These calculated values have been blurred a little, so none is exact

approximate hybrid DFT (HSE06) predicts that Au<sub>Si</sub>–Sb<sub>Si</sub> in diamond cubic Si (space group #227) (remark: at or just beyond a band edge in HSE06) has a (-/2-) thermodynamic transition level above the valence band edge of 1.24 eV.
approximate hybrid DFT (HSE06) predicts that Mg on Si's site next to interstitial F in α-quartz SiO2 (space group P3221) (remark: Mg_Si–F_i(-3) may not be converged; Mg_Si–F_i can rearrange into a lower defect) has a (2-/3-) thermodynamic transition level above the valence band edge of 4.41 eV.
approximate hybrid DFT (HSE06) gives Mg<sub>Si</sub>–V<sub>Si</sub> in 4H-SiC (remark: Mg_Si–v_Si(-2) can rearrange into a lower defect; Mg_Si–v_Si(-3) can rearrange into a lower defect; Mg_Si–v_Si can rearrange into a lower defect) a (2-/3-) thermodynamic transition level above the valence band edge of 1.9 eV.
approximate hybrid DFT (HSE06) gives C<sub>O</sub>–F<sub>O</sub> in ferroelectric orthorhombic HfO<sub>2</sub> a (2+/+) thermodynamic transition level above the valence band edge of 2.83 eV.
approximate hybrid DFT (HSE06) predicts that C<sub>N</sub>–Li<sub>Al</sub> in w-AlN (remark: C_N–Li_Al(+5) can rearrange into a lower defect; C_N–Li_Al(+5) may not be converged; C_N–Li_Al(+4) can rearrange into a lower defect; C_N–Li_Al(+4) may not be converged; C_N–Li_Al can rearrange into a lower defect) has a (5+/4+) thermodynamic transition level above the valence band edge of 0.49 eV.
approximate hybrid DFT (HSE06) gives Sn<sub>Ga</sub>–O<sub>i</sub> in InGaZnO<sub>4</sub> (space group #10) (compositionally ordered alloy) (remark: Sn_Ga–O_i(+1) is lower with its parts further apart) a (+/-) thermodynamic transition level above the valence band edge of 1.74 eV.
approximate hybrid DFT (HSE06) gives N on As's site next to a vacancy of Ga in zinc-blende GaAs (space group F-43m) a (-/2-) thermodynamic transition level above the valence band edge of 0.36 eV.
approximate hybrid DFT (HSE06) gives C<sub>N</sub>–Ca<sub>Ga</sub> in wurtzite GaN (space group #186) (remark: C_N–Ca_Ga(+4) may not be converged) a (4+/2+) thermodynamic transition level above the valence band edge of 0.65 eV.
approximate hybrid DFT (HSE06) gives F on O's site next to a vacancy of O in theta-Al2O3 (space group C2/m) a (0/-) thermodynamic transition level above the valence band edge of 5.89 eV.